Rough figures, taken from calculations and perturbed at random

formula, space group, case, functional, remark, result
C54 TiSi₂, -, B interstitial migration, approximate r2SCAN, -, migration energy along [1 1 0] 1.64 eV
InP, F-43m, "N migration by the vacancy mechanism, zinc-blende, on P's site, paired with a vacancy of P, charge -1", approximate r2SCAN, -, three-dimensional migration energy 1.99 eV
Y2O3, Ia-3, "Zr migration by the interstitial mechanism, bixbyite, charge +4", approximate r2SCAN, "r2SCAN's barrier changed by -0.51 eV from the smaller supercell to the larger, so it may not be converged in the cell's size; In r2SCAN a form with the displaced host atom further from the guest, or the host further rearranged, lies up to 0.5 eV below the lowest compact form", three-dimensional migration energy 1.81 eV
BAs, F-43m, "vanadium migration by the interstitial mechanism, zinc-blende, charge +1, unpaired electrons: 2", approximate HSE06, -, three-dimensional migration energy 2.4 eV
diamond-cubic Ge, -, "O interstitial migration, net charge 0", approximate r2SCAN, At the highest saddle the closed shell isn't the lowest electronic state, three-dimensional migration energy 1.32 eV
zinc-blende ZnS, -, "Hf interstitial migration, doubly positive", approximate r2SCAN, -, three-dimensional migration energy 0.59 eV
In2O3, Ia-3, "S migration by the interstitial mechanism, bixbyite, charge +2", approximate HSE06, -, three-dimensional migration energy 1.17 eV
fcc Ag, -, vacancy-mediated Mn diffusion on the Ag sublattice, approximate r2SCAN, -, three-dimensional migration energy 0.44 eV
hcp Co, -, vacancy-mediated In diffusion on the Co sublattice, approximate r2SCAN, -, three-dimensional migration energy 1.27 eV
hexagonal BN, -, "Li interstitial migration, singly positive", approximate r2SCAN, -, migration energy for two-dimensional diffusion in the (0 0 1) plane 0.89 eV
rock-salt TaC, -, vacancy-mediated Ge diffusion on the Ta sublattice, approximate r2SCAN, "The lowest form has the vacancy as far from the guest as the definition allows, so they may repel, and be kept together only by the definition", three-dimensional migration energy 4.35 eV
zircon-type HfSiO₄, -, "La interstitial migration, triply positive", approximate HSE06, -, migration energy along [0 0 1] 2.22 eV